formula  symmetry  case  method  remark  result
monoclinic Ba3PbS4  No. 12  -  ML-r²SCAN  -  estimated VBM–CBM gap 2.6 eV
monoclinic K3CoMn2O6  No. 5  -  ML-r2SCAN+U  -  average electron effective mass 4 m_0
amorphous Zr62La38 oxynitride with 8% N  -  -  ML-r2SCAN+rVV10  a learned potential made the glass  mass density ρm 5.8 g/cc
Ag(001) on a ScN(001) substrate  -  -  ML-r2SCAN+rVV10 with HSE06 band edges  -  Schottky barrier Φn -0.1 eV
Zr3SiO8  P-43m  -  ML-r2SCAN+rVV10  -  elastic shear modulus 85 GPa
orthorhombic CoZr2O5  No. 63  -  ML-r²SCAN  -  effective hole mass 9 m_0
trigonal Al6TeI2  No. 162  neutral vacancy on the I sublattice, in the iodine-rich limit  ML-r²SCAN  -  formation enthalpy 2.2 eV
YTa63N64  Fm-3m  neutral Y vacancy, Y-rich  ML-r²SCAN  -  formation enthalpy 3.1 eV
Mo(110) on Pd2Si(10−11) (Fe2P structure)  -  -  ML-r2SCAN+rVV10  this method failed a lab check  interfacial work of separation 3.6 J m⁻²
orthorhombic Li2MgSnSe4(001) surface  No. 31  from the bulk band edges  ML-HSE  -  ionization potential (IP) 6.3 eV
ZrS2 monolayer/Rh(111) interface  -  -  ML-r2SCAN+rVV10  -  ideal work of separation (unrelaxed) 1.9 J m⁻²
amorphous tantalum lanthanum yttrium oxide (La/(Ta+La+Y) = 0.21, Y/(Ta+La+Y) = 0.2)  -  -  ML-r²SCAN  a learned potential made the glass  εs 20
In(101) on a BeAl2O4(100) substrate  -  -  ML-r2SCAN+rVV10 with HSE06 band edges  -  Schottky barrier Φn 4.5 eV
tetragonal Ca5Ge3(101) surface  No. 130  -  ML-r²SCAN  -  surface energy σ 0.8 J m⁻²
α-Cr  -  dilute-limit Ga incorporation  ML-r²SCAN  -  solution energy referenced to the solute's elemental chemical potential -0.2 eV
orthorhombic Rb3Mg2Sc2IrO8  No. 35  -  ML-r2SCAN+U  -  enthalpy of formation -2.5 eV/atom
trigonal GeSb4Se7  No. 164  Ge_Sb–Sb_Ge double antisite, charge: 0  ML-r2SCAN+rVV10  -  close anti-site pair energy 0.0 eV
Hg4SiO4  C2/c  -  ML-r2SCAN+rVV10  -  enthalpy of formation -1.2 eV/atom
amorphous Ge–Sb–S (10 at.% Ge, 37 at.% Sb and 53 at.% S)  -  -  ML-r2SCAN+D3  a learned potential made the glass  ΔEf -0.2 eV/atom
orthorhombic MgTiGe3N6  No. 29  -  ML-r2SCAN+rVV10  -  isotopically pure average lattice thermal conductivity at 300 K (r2SCAN, BTE) 32 W/mK
tetragonal AlPaCl8  No. 82  -  ML-r²SCAN  -  enthalpy of formation -2.0 eV/atom
orthorhombic C3H10Cr2N2Se2  No. 36  -  ML-HSE  -  estimated VBM–CBM gap 2.4 eV
rhombohedral Y6Nb2ZnNiPt2  No. 160  -  ML-r²SCAN  -  bulk modulus K 87 GPa
amorphous Ge–Si–Se–S (8 at.% Ge, 10 at.% Si, 68 at.% Se and 14 at.% S)  -  -  ML-r²SCAN  a learned potential made the glass  εs 6.6
monoclinic Mg6Ag5Hg4F25  No. 10  -  ML-r²SCAN  -  enthalpy of formation -2.5 eV/atom
Tl2SrSe2  R-3m  La on Sr's site, in the growth that favours it most  ML-r2SCAN with HSE06 band edges  further charges may be stable  formation energy with the Fermi level at midgap 0.2 eV
trigonal Ag2BaS2(0001) grown on cubic Cu3TaS4(110)  -  -  ML-r2SCAN+rVV10 with HSE06 band edges  -  valence band offset of the film with respect to the substrate -0.1 eV
hexagonal CuS(0001)/rock-salt LiH(100) interface  -  -  ML-r2SCAN+rVV10  this method failed a lab check  interfacial work of separation 0.8 J m⁻²
Sc4In2O9  P-3c1  Cr on Sc's site  ML-r2SCAN with HSE06 band edges  further charges may be stable  (0/+) CTL above the VBM 1.8 eV
tetragonal AlSO2Cl3  No. 82  -  ML-r²SCAN  -  isotopically pure average lattice thermal conductivity at 300 K (r2SCAN, BTE) 0.6 W/mK
tetragonal BaSrTi2O6(100) [perovskite (110)]/cubic C(100) interface  -  -  ML-r2SCAN+rVV10  this method failed a lab check  interfacial work of separation 2.7 J m⁻²
BiCoO3  Pm-3m  -  ML-HSE  -  ε_inf 9